Throughout this document, values are a machine-learned model's estimates of what the named functional would produce, not calculations or measurements. Some random noise has been added.

If you need the segregation energy (energy change on moving the dopant from inside the semiconductor to its most stable interface site) for a single Sc interstitial at an interface site in the La/SiGe (100) stack (remark: an idealized interface), ML-r2SCAN meta-GGA gives -1.96 eV.
The ML-r2SCAN meta-GGA number for the solute segregation energy (energy with the dopant at its preferred interface site less that with it in the semiconductor) of an extra Cu atom between lattice sites where PdTe (relaxed from COD 1538227) meets SiGe (100) (remark: an idealized interface) is about -1.6 eV.
With ML-r2SCAN meta-GGA, the interfacial dopant segregation energy for a single Al atom replacing Si placed at the Zr2Si-on-SiGe (110) interface (remark: an idealized interface) is -1.0 eV.
The ML-r2SCAN meta-GGA number for the dopant segregation energy of the Ta interstitial where Hf2Cu (relaxed from COD 1524980) meets Si (110) (remark: an idealized interface) is about -2.48 eV.
With the ML-r2SCAN meta-GGA functional, the interfacial segregation energy (energy at the preferred interface site, taking the semiconductor interior as zero) for Co at an interstitial site sitting between the LaOs2 (relaxed from COD 1537874) film and the Si (111) surface (remark: an idealized interface) works out to -2.49 eV.
Our ML-r2SCAN meta-GGA estimate of the interfacial segregation energy for Ag at an interstitial site at the plane of contact between Cd (hcp) and Si (110) (remark: an idealized interface) is -2.5 eV.
Estimated interfacial segregation energy for the Be_Si substitutional defect at the SiGe (100) face beneath a layer of Hf (remark: an idealized interface) (ML-r2SCAN meta-GGA): about -1.8 eV.
For the interfacial segregation energy (energy at the preferred interface site, taking the semiconductor interior as zero) of an interface between Ir2Si and Si (111) containing Te on a host lattice site (remark: an idealized interface), ML-r2SCAN meta-GGA yields -1.89 eV.
Evaluating the energy of segregation (dopant at the optimal interface site minus dopant in the semiconductor) for substitutional P located at the Si (100)/NiGa (CsCl type) boundary (remark: an idealized interface) with ML-r2SCAN meta-GGA gives -0.5 eV.
Q: What is the ML-r2SCAN meta-GGA segregation energy for one vanadium atom in an interstitial position at an interface site in the SrO/SiGe (100) stack (remark: an idealized interface; a learned potential made the glass)? A: about -2.27 eV.
